Estimated by a model fitted to DFT

ML-estimated r²SCAN predicts that Co_i diffusion in hafnia (Pca21, orthorhombic) (polar orthorhombic, singly negative) has a migration barrier of 1.17 eV. ML-r²SCAN gives vacancy-mediated Ag diffusion on the Zr sublattice in zirconium nitride (Fm-3m, cubic) (rock-salt) a migration barrier of 3.35 eV. ML-predicted r²SCAN predicts that Mn migration by the interstitial mechanism in Si3N4 (P63/m) (β-phase, charge +3) has a migration barrier of 0.29 eV. ML-HSE predicts that Ru_i diffusion in zinc selenide (F-43m, cubic) (zinc-blende, net charge 0) has a migration barrier of 0.87 eV. ML-predicted r²SCAN predicts that In migration by the interstitial mechanism in CaF2 (Fm-3m) (fluorite-type, charge +3) has a migration barrier of 2.36 eV. ML-predicted r²SCAN predicts that Sn migration by the interstitial mechanism in GaSb (F-43m) (zinc-blende, charge 0) has a migration barrier of 0.73 eV. ML-predicted HSE gives vacancy-mediated O diffusion on the Te sublattice in zinc telluride (F-43m, cubic) (zinc-blende, doubly positive) a migration barrier of 1.43 eV. surrogate HSE predicts that Cr_i diffusion in silicon (Fd-3m, cubic) (diamond-cubic, net charge 0) has a migration barrier of 0.96 eV. ML-r²SCAN predicts that P migration by the interstitial mechanism in AlAs (F-43m) (zinc-blende, charge +3) has a migration barrier of 1.48 eV. ML-estimated r²SCAN gives Fe migration by the interstitial mechanism in ZrO2 (P21/c) (monoclinic, charge +2) a migration barrier of 3.24 eV. ML-estimated r²SCAN gives F_i diffusion in iridium (Fm-3m, cubic) (fcc) a migration barrier of 1.65 eV. estimated r²SCAN predicts that interstitial vanadium diffusion in tungsten diselenide (P63/mmc, hexagonal) (bulk 2H, doubly positive) has a migration barrier of 1.48 eV.